Machine-learning estimates, not calculations

1. β-Si3N4, Be-on-Si substitution directly beside one O atom in place of a host N atom: ML-HSE06 binding energy of the complex formed via Be_Si(-1) + O_N(+1) → Be_Si–O_N(0) 1.65 eV